Machine-learning estimates for known or invented materials.

With ML-r²SCAN, we obtain for cubic nickel manganese sulfide NiMnS in F-43m, #216 a real relative permittivity (n² − k²) at 633 nm of 8.1.

With ML-r²SCAN, we obtain for Y6Zn2Mg in Immm a real relative permittivity (n² − k²) at 633 nm of -6.1.

With ML-r²SCAN, we obtain for trigonal CeCuAsF in P-3m1, #164 a real relative permittivity (n² − k²) at 633 nm of 12.4.

Calculations on orthorhombic mercury chromium selenide HgCr4Se8 in Cmmm, #65 with ML-r2SCAN+rVV10 yield a real relative permittivity (n² − k²) at 633 nm of 8.1.